Predictions of a model fitted to DFT for possibly hypothetical materials (not simulated directly)

1. GaP/In0.125Al0.25Ga0.625P interface, coherently strained to (001)-oriented GaAs: ML-HSE06+SOC (remark: this method failed a lab check) CBO (In0.125Al0.25Ga0.625P − GaP) 0.05 eV
2. OsSb2O7 [P2_1/c], neutral V_{O}, in the oxygen-rich limit: ML-r2SCAN formation enthalpy 2.78 eV
3. ScPaSr2Sb4 [P2/m]: ML-r2SCAN (remark: without LO-TO splitting) highest optical phonon frequency at Γ 190 cm⁻¹
4. Sr2Sc2H14C12O7 [C2]: ML-r2SCAN+rVV10 effective mass of a hole (m*_h) 4.4 m0
5. AuCo2Y3(112) surface [P4/mmm]: ML-r2SCAN E_vac − E_F 3.27 eV
6. W3Rh2O12(001) surface [Cmm2]: ML-RPBE RPBE ΔE_ads(*N) 1.25 eV
7. Sr2Pd9Zr [R-3m]: ML-r2SCAN ω_p 2.81 eV
8. a-ZrO2 with a crystalline Nb3HfN4 metal gate, with 4.5 interfacial O atoms per nm²: ML-r2SCAN (remark: a learned potential made the glass) unrelaxed interfacial separation energy per unit area 4.82 J/m2
9. RuO2(110) covered by W(110): ML-r2SCAN+rVV10 (remark: this method failed a lab check) reversible work per unit area to separate the interface into two free surfaces 3.93 J/m2
10. FeGa15La16O48 [R-3]: ML-HSE06 predicted band-gap energy 4.11 eV
11. Ti2N(111) covered by Re(0001): ML-r2SCAN+rVV10 (remark: this method failed a lab check) reversible work per unit area to separate the interface into two free surfaces 3.87 J/m2
12. MnNi [P4/mmm]: ML-r2SCAN, from the Fermi surface mean intraband plasma frequency 5.02 eV
13. amorphous As41In24Mg23Y12 oxide: ML-r2SCAN+rVV10 (remark: a learned potential made the glass) density ρ 5.00 g/cm³
14. Ag(001) on Na2O(110) (antifluorite structure): ML-r2SCAN+rVV10 with HSE06 band edges n-type barrier height 1.24 eV
15. Si40Se39As21 glass: ML-r2SCAN+rVV10 (remark: a learned potential made the glass) density ρ 3.52 g/cm³
16. BiAl0.5Sc0.5O3/Ba0.5Ca0.5Hf0.25Ti0.75O3 on SrTiO3(001): an ML model of a dielectric-dependent hybrid+SOC (remark: this method failed a lab check) VBO (BiAl0.5Sc0.5O3 − Ba0.5Ca0.5Hf0.25Ti0.75O3) 0.94 eV